Estimates for ideal, clean interfaces

{"formula": "IrGe4(10-11) [P3121]/TaC(100) [Fm-3m] interface", "xc": "estimated r²SCAN+rVV10", "W_sep [J/m^2]": 1.87}
{"formula": "HfN(100) [Fm-3m]/P(010) [Cmce] interface", "xc": "estimated r²SCAN+rVV10", "remark": "this method failed a lab check: work of separation", "W_sep [J/m^2]": 1.46}
{"formula": "P6/mmm ZrB2(10-11) on Immm V3B4(001)", "xc": "estimated r²SCAN+rVV10", "W_sep [J/m^2]": 4.39}
{"formula": "K2SiF6(110) [Fm-3m]/MoS2(0001) [R3m] interface", "xc": "estimated r²SCAN+rVV10", "W_sep [J/m^2]": 0.21}
{"formula": "Ta2Si(101) covered by Ir(001)", "xc": "estimated r²SCAN+rVV10", "remark": "this method has passed no lab check, and failed one on pairs that react", "W_sep [J/m^2]": 5.81}
{"formula": "Hf2Ge(101) [I4/mcm]/Tl(10-11) [P63/mmc] interface", "xc": "estimated r²SCAN+rVV10", "W_sep [J/m^2]": 1.55}
{"formula": "P-6m2 NbN(10-12) on F-43m VFeSb(100)", "xc": "estimated r²SCAN+rVV10", "remark": "this method failed a lab check: work of separation", "W_sep [J/m^2]": 4.02}
{"formula": "Fm-3m Al(111) on R-3m RbNdS2(10-11)", "xc": "estimated r²SCAN+rVV10", "remark": "this method failed a lab check: work of separation", "W_sep [J/m^2]": 0.42}